Surrogate-model predictions

Formula	Method	Remark	Result
Cmc21 WP2(111) on P63/mmc BN(0001)	estimated r²SCAN+rVV10	this method failed a lab check: work of separation	work of interfacial separation 0.32 J m⁻²
Pd16S7(110) deposited on Ni2Si(001)	estimated r²SCAN+rVV10	-	work of interfacial separation 3.47 J m⁻²
Ti2AlC(0001) deposited on ZrNi3(0001)	estimated r²SCAN+rVV10	-	work of interfacial separation 4.53 J m⁻²
ScRh3(100) deposited on CdCl2(0001)	estimated r²SCAN+rVV10	this method failed a lab check: work of separation	work of interfacial separation 0.6 J m⁻²
GdGaO3(100) deposited on SrCN2(01-12)	estimated r²SCAN+rVV10	-	work of interfacial separation 1.65 J m⁻²
Im-3m Ra(100) on Pm-3m YPt3(100)	estimated r²SCAN+rVV10	-	work of interfacial separation 2.84 J m⁻²
Li(110)/LaAlO3(10−14) (rhombohedral perovskite structure) interface	estimated r²SCAN+rVV10	this method failed a lab check: a work of adhesion's change between two substrates	work of separation (WoS) 1.34 J m⁻²
AlB2(0001) deposited on Ti2N(110)	estimated r²SCAN+rVV10	-	work of interfacial separation 4.82 J m⁻²
Ni(100) deposited on Cu6Sn5(001)	estimated r²SCAN+rVV10	-	work of interfacial separation 3.21 J m⁻²
Ru(0001) deposited on SrCN2(01-12)	estimated r²SCAN+rVV10	this method failed a lab check: work of separation	work of interfacial separation 1.01 J m⁻²
ZrH2(101) deposited on NbAu2(11-20)	estimated r²SCAN+rVV10	-	work of interfacial separation 2.92 J m⁻²
Ca(111) on TiSi2(111) (C54 structure)	estimated r²SCAN+rVV10	this method has passed no lab check, and failed one on pairs that react	work of separation (WoS) 1.96 J m⁻²
NbTe4(100) deposited on BaMg2Sb2(10-11)	estimated r²SCAN+rVV10	this method failed a lab check: work of separation	work of interfacial separation 0.45 J m⁻²
Co2FeAl(111) deposited on YF3(101)	estimated r²SCAN+rVV10	this method failed a lab check: work of separation	work of interfacial separation 0.67 J m⁻²
Al3Sc(111)/Sc-terminated ScB2(0001) (aluminium diboride structure) interface	estimated r²SCAN+rVV10	this method has passed no lab check, and failed one on pairs that react	work of separation (WoS) 2.74 J m⁻²
CoSi(110) deposited on SnF3(110)	estimated r²SCAN+rVV10	this method failed a lab check: work of separation	work of interfacial separation 1.59 J m⁻²
TiAl(001) deposited on SrS(100)	estimated r²SCAN+rVV10	this method failed a lab check: work of separation	work of interfacial separation 1.19 J m⁻²
Pm-3m TbZn(110) on P4/mmm TiAlN2(110) [rock salt (100)]	estimated r²SCAN+rVV10	-	work of interfacial separation 1.85 J m⁻²
Pnma Rb2ZnCl4(011) on P63mc MgTe(10-10)	estimated r²SCAN+rVV10	-	work of interfacial separation 0.35 J m⁻²
TiIr3(100) deposited on CuGaS2(110)	estimated r²SCAN+rVV10	this method failed a lab check: work of separation	work of interfacial separation 2.6 J m⁻²
Pm-3m YbIn(110) on Fd-3m C(110)	estimated r²SCAN+rVV10	this method failed a lab check: work of separation	work of interfacial separation 2.89 J m⁻²
K2SnCl6(110) deposited on VFeSb(110)	estimated r²SCAN+rVV10	-	work of interfacial separation 1.55 J m⁻²
FePt(001) deposited on PbBrF(001)	estimated r²SCAN+rVV10	this method failed a lab check: work of separation	work of interfacial separation 0.8 J m⁻²
Ti5Se4(100) deposited on KBr(100)	estimated r²SCAN+rVV10	this method failed a lab check: work of separation	work of interfacial separation 0.27 J m⁻²
Y2Ti2O7(100) deposited on Gd2Ti2O7(100)	estimated r²SCAN+rVV10	-	work of interfacial separation 1.71 J m⁻²
Al(100) deposited on TlInS2(0001)	estimated r²SCAN+rVV10	this method failed a lab check: work of separation	work of interfacial separation 0.33 J m⁻²
P-3m1 Ta2C(10-10) on P4/mcc TaTe4(100)	estimated r²SCAN+rVV10	-	work of interfacial separation 2.55 J m⁻²
CrO2(101) deposited on LiPd(10-10)	estimated r²SCAN+rVV10	-	work of interfacial separation 2.33 J m⁻²
CoSi(100) deposited on Bi2MgO6(100)	estimated r²SCAN+rVV10	this method failed a lab check: work of separation	work of interfacial separation 3.56 J m⁻²
NbB(010) deposited on ScGe(111)	estimated r²SCAN+rVV10	-	work of interfacial separation 3.32 J m⁻²
Li(110) deposited on Sc5Ge3(10-10)	estimated r²SCAN+rVV10	-	work of interfacial separation 1.67 J m⁻²
CuSe2(010) deposited on Ni3Sn4(20-1)	estimated r²SCAN+rVV10	-	work of interfacial separation 1.37 J m⁻²